Machine-learning estimates for possibly hypothetical materials

[ML-r²SCAN+rVV10 with HSE06 band edges] Sb2Te2Se(0001) deposited on Cu2CdGeTe4(001): valence-band offset (film minus the substrate) = -0.18 eV